Estimates, from a fitted model

Columns: ML-estimated band gap [electron-volts]; ML-estimated thermal conductivity [W/(m K)]; ML-estimated formation energy [eV/atom]
Ca4S3 is 1.57 3.06 -2.07
ErPbO3 is 2.27 1.93 -2.53
TiCu<sub>3</sub>AgSe<sub>4</sub> is 1.31 0.84 -0.54
BiCa<sub>2</sub>SbO<sub>6</sub> is 3.03 1.68 -2.30
Ag<sub>0.5</sub>GeCu<sub>1.4</sub>Tl<sub>0.35</sub>S<sub>4</sub> is 1.43 0.82 -0.37
Rb<sub>2</sub>Zr<sub>0.2</sub>Hf<sub>0.8</sub>F<sub>6</sub> is 9.16 1.36 -3.69
GaP3Br3N3Cl6 is 3.71 1.17 -0.71
Y4Se3O4 is 1.86 3.75 -3.06
Hg<sub>3</sub>TlP<sub>2</sub>Cl<sub>3</sub> is 2.08 0.62 -0.57
In<sub>0.8</sub>Ga<sub>3.2</sub>Se<sub>3</sub> is 1.45 1.53 -0.64
GaLiCl<sub>4</sub> is 6.05 1.37 -1.65
KGe<sub>2</sub>BiO<sub>6</sub> is 3.52 1.53 -1.79
GeLaS<sub>3</sub> is 2.63 1.09 -1.53
ScTlSe<sub>0.02</sub>Te<sub>1.98</sub> is 0.62 0.93 -1.03
Cu<sub>2</sub>FeO<sub>3</sub> is 1.37 6.2 -1.12
Zn<sub>0.7</sub>Hg<sub>0.3</sub>Te is 1.15 1.49 -0.45
Ge<sub>0.07</sub>Te<sub>0.99</sub>Pb<sub>0.93</sub>S<sub>0.01</sub> is 0.31 1.52 -0.34
BaSrS<sub>2</sub>O<sub>8</sub> is 8.15 1.94 -2.53
Sn<sub>2</sub>Sr<sub>3</sub>O<sub>5</sub>F<sub>4</sub> is 4.46 2.45 -3.07
Cd<sub>0.95</sub>Zn<sub>0.05</sub>BeTe<sub>2</sub> is 2.50 3.01 -0.44
MgS2 [Pa-3] is 3.41 4.78 -1.17
Na<sub>0.3</sub>Rb<sub>0.7</sub>AuSe<sub>2</sub> is 1.50 0.57 -0.58
Li1.8Na0.2Ti6O13 is 3.54 3.08 -3.15
AsPRu<sub>0.7</sub>Sr<sub>0.3</sub> is 0.48 5.2 -0.60